A fitted model's guesses for materials that may not exist (not calculations)

Ni$_3$Ir deposited on a-HfSiO$_4$ was studied in ML-r²SCAN (remark: a learned potential made the glass; this method failed a lab check), where its effective work function equals 4.61 eV.

Within ML-r²SCAN, CoV deposited on a-Al$_2$O$_3$ (remark: a learned potential made the glass; this method failed a lab check) is found to have an effective work function of 4.04 eV.

Within ML-r²SCAN, largely disordered Lu$_3$W deposited on a-HfO$_2$ (remark: a learned potential made the glass; this method failed a lab check) is found to have an effective work function of 3.39 eV.

Within ML-r²SCAN, crystalline NbTiN2 on amorphous HfSiO4 (remark: a learned potential made the glass; this method failed a lab check) is found to have an effective work function of 3.94 eV.

InSr on amorphous Al2O3 was studied in ML-r²SCAN (remark: a learned potential made the glass; this method failed a lab check), where its effective work function equals 3.28 eV.

Within ML-r²SCAN, Au$_3$Be deposited on a-ZrO$_2$ (remark: a learned potential made the glass; this method failed a lab check) is found to have an effective work function of 4.21 eV.

Within ML-r²SCAN, crystalline Mo$_3$MgN$_4$ deposited on a-ZrO$_2$ (remark: a learned potential made the glass; this method failed a lab check) is found to have an effective work function of 3.75 eV.

Within ML-r²SCAN, Pd3Ta on amorphous SiO2 (remark: a learned potential made the glass; this method failed a lab check) is found to have an effective work function of 4.39 eV.

HfTi deposited on a-HfO$_2$, with 7 interfacial O atoms per nm² was studied in ML-r²SCAN (remark: a learned potential made the glass; this method failed a lab check), where its effective work function equals 3.56 eV.

crystalline CrPt deposited on a-Al$_2$O$_3$, with 2 interfacial O atoms per nm² was studied in ML-r²SCAN (remark: a learned potential made the glass; this method failed a lab check), where its effective work function equals 4.98 eV.

Within ML-r²SCAN, crystalline TaWN2 on amorphous HfO2 (remark: a learned potential made the glass; this method failed a lab check) is found to have an effective work function of 4.60 eV.

largely disordered AgOs deposited on a-HfO$_2$ was studied in ML-r²SCAN (remark: a learned potential made the glass; this method failed a lab check), where its effective work function equals 4.17 eV.

Within ML-r²SCAN, NbNi deposited on a-HfSiO$_4$ (remark: a learned potential made the glass; this method failed a lab check) is found to have an effective work function of 4.20 eV.

Within ML-r²SCAN, W3Ca on amorphous HfSiO4 (remark: a learned potential made the glass; this method failed a lab check) is found to have an effective work function of 3.68 eV.

Within ML-r²SCAN, Ti$_3$Sb deposited on a-SiO$_2$ (remark: a learned potential made the glass; this method failed a lab check) is found to have an effective work function of 4.01 eV.

Within ML-r²SCAN, crystalline hafnium carbide deposited on a-SiO$_2$ (remark: a learned potential made the glass; this method failed a lab check) is found to have an effective work function of 4.30 eV.